These calculated values have been blurred a little, so none is exact

Task: estimate the approximate HSE06 result for the first-neighbour pair formed by a single Y atom replacing Al and a vacancy on the O sublattice in alpha-Al2O3 (remark: a lower state of Y_Al–v_O(+3) may be missing).
Answer: binding energy associated with Y_Al(+1) + v_O(+2) → Y_Al–v_O(+3) 0.33 eV

Q: What does approximate HSE06 give for the nearest-neighbour pair of N occupying one O site and the O monovacancy in alpha-quartz SiO2 in P3221 (remark: N_O–v_O(0) has rearranged away from the named sites)?
A: The fixed-charge binding energy (q = 0) is 1.21 eV.

Q: What does approximate HSE06 give for Si on Hf's site next to interstitial N in monoclinic HfO2 (remark: N_i can rearrange into a lower defect)?
A: The energy gain upon Si_Hf(0) + N_i(-1) → Si_Hf–N_i(-1) is 1.84 eV.

Task: estimate the approximate HSE06 result for Cd substituting for Ga and one O atom in place of a host N atom side by side in hexagonal GaN.
Answer: stabilization energy of the pair in Cd_Ga(-1) + O_N(+1) → Cd_Ga–O_N(0) 0.96 eV